Estimates for ideal, clean interfaces

actinium(111) (Fm-3m) grown on AlGaAs₂(001) (P-4m2) [zincblende (100)] by ML-estimated r²SCAN+rVV10 (remark: this method failed a lab check: work of separation) → separation work 1.87 J/m^2
Ti₂AlN(10-10) (P6₃/mmc) grown on rhodium(111) (Fm-3m) by ML-estimated r²SCAN+rVV10 → separation work 3.2 J/m^2
I4/mmm VNi3(112) on P4/mmm TiAl(101) by ML-estimated r²SCAN+rVV10 → separation work 4.57 J/m^2
F-43m LuNiSb(110) on Fm-3m LiI(100) by ML-estimated r²SCAN+rVV10 → separation work 0.67 J/m^2
PdCoO₂(0001) (R-3m) grown on lithium selenide (110) (Fm-3m) by ML-estimated r²SCAN+rVV10 (remark: this method failed a lab check: work of separation) → separation work 1.86 J/m^2
dititanium carbide (110) (Fd-3m) grown on iridium(110) (Fm-3m) by ML-estimated r²SCAN+rVV10 → separation work 5.75 J/m^2
copper(I) chloride (100) (F-43m) grown on lanthanum disilicate (011) (P2₁/c) by ML-estimated r²SCAN+rVV10 → separation work 1.09 J/m^2
rubidium hexachloroplatinate (110) (Fm-3m) grown on strontium pyrotantalate (010) (Cmcm) by ML-estimated r²SCAN+rVV10 → separation work 0.23 J/m^2
osmium(0001) coating on MgB-terminated aluminium diboride-structured magnesium diboride (10−14) by ML-estimated r²SCAN+rVV10 (remark: this method has passed no lab check, and failed one on pairs that react) → ideal work of separation (W_sep) 3.43 J/m^2
chromium sulfide bromide (001) (Pmmn) grown on thorium disulfide (011) (Pnma) by ML-estimated r²SCAN+rVV10 → separation work 0.28 J/m^2
scandium trialuminide (111) (Pm-3m) grown on platinum diselenide (0001) (P-3m1) by ML-estimated r²SCAN+rVV10 → separation work 0.96 J/m^2
ditungsten carbide (010) (Pbcn) grown on AuSn(10-10) (P6₃/mmc) by ML-estimated r²SCAN+rVV10 → separation work 2.78 J/m^2
Im-3m V(100) on P6/mmm LaGa2(10-12) by ML-estimated r²SCAN+rVV10 → separation work 3.5 J/m^2
tantalum(V) nitride (110) (Cmcm) grown on magnesium titanate (01-12) (R-3) by ML-estimated r²SCAN+rVV10 → separation work 1.48 J/m^2
ytterbium disilicide (11-20) (P6/mmm) grown on niobium(100) (Im-3m) by ML-estimated r²SCAN+rVV10 → separation work 3.72 J/m^2
RbLuO₂(10-14) (R-3m) grown on tungsten diselenide (0001) (P6₃/mmc) by ML-estimated r²SCAN+rVV10 → separation work 0.44 J/m^2